Estimates, from a fitted model

Specification: ML-estimated enthalpy of formation of GeMoF$_6$ (P$\bar{1}$, #2), -2.5 eV atom⁻¹

Specification: ML-estimated modulus of compression of B$_5$Ru$_4$, 338 GPa

Specification: ML-estimated highest Γ-point phonon frequency of LuGe12B2, 498 cm⁻¹

Specification: ML-estimated average volume per atom of HgPH$_3$C$_5$Br$_2$Cl$_2$, 18.6 Å³